Approximate values from a learned model for materials that may not exist.

ML-r2SCAN+rVV10 run on Mg3GaAlTe4 in I-4m2 finished: elastic constant (C12) = 30 GPa